Estimates, from a fitted model

Columns: ML-estimated dielectric constant; ML-estimated highest Raman-active frequency [cm⁻¹]; ML-estimated Debye characteristic temperature [K]; ML-estimated temperature of fusion [kelvin]
I41/a BaSr(WO4)2 is 9.1 910 289 1700
Hf<sub>0.25</sub>TiGe<sub>0.75</sub>O<sub>4</sub> is 40.3 860 599 1600
Rb<sub>2</sub>W<sub>2</sub>O<sub>7</sub> is 22.0 960 275 1100
LuAlFePO7 is 11.3 1100 508 1600
SrICl is 8.8 190 182 980
Ti<sub>3</sub>SnO<sub>8</sub> is 47.2 820 692 1900
Hf<sub>3</sub>Ti<sub>2</sub>(PbO<sub>3</sub>)<sub>5</sub> is 277 760 295 1600
Ca<sub>0.89</sub>Sr<sub>0.11</sub>MnO<sub>3</sub> is 38.8 740 625 1900